Compound; Space group; Theory; C13 [GPa]
TiCoSi; Pnma; ML-r²SCAN; 112
monoclinic Al2Bi12Mo4Ir2RhSe11; C2/m; ML-r2SCAN+rVV10; 31
LaAl8Ga3As12; P1; ML-r2SCAN+rVV10 and r2SCAN; 43
rhombohedral Nb3Mo3Zn2; R32; ML-r²SCAN; 133